Values estimated by a neural network for possibly hypothetical materials:

ML-r²SCAN with hybrid band edges run on amorphous La0.8Zr0.2O1.6 on GaN (remark: a learned potential made the glass; this method failed a lab check) finished: band offset CBM(insulator) − CBM(semiconductor) = 1.75 eV
ML-r2SCAN run on glassy Si82Sc11Cu7 (remark: a learned potential made the glass; the modulus is about 15% above a fully relaxed glass's) finished: Young's modulus = 99 GPa
ML-r²SCAN+rVV10 with HSE06 band edges run on trigonal TiTe2 (0001) contact to rock-salt NiO (100) (remark: this method failed a lab check) finished: φ_Bn = 3.29 eV
ML-r2SCAN run on tetragonal V5Si3(1 0 2) surface finished: surface energy γ = 2.65 J/m²
an ML model of a learned potential run on glassy Ga8Sb5Te69Se18 finished: ρ = 5.53 g cm⁻³
ML-r2SCAN run on BaAl3Ga2Sb5O16 (#5) finished: high-frequency dielectric constant ε_∞ (r2SCAN) = 3.53
ML-r2SCAN run on Ag3InGeO5 (P21/m) finished: high-frequency dielectric constant ε_∞ (r2SCAN) = 5.46
ML-HSE06 + spin-orbit coupling run on In0.125Al0.875As0.0625P0.9375–AlGaAs (68.75% Al) heterointerface, coherently strained to (001)-oriented GaAs (remark: this method failed a lab check) finished: band offset VBM(first layer) − VBM(second layer) = -0.46 eV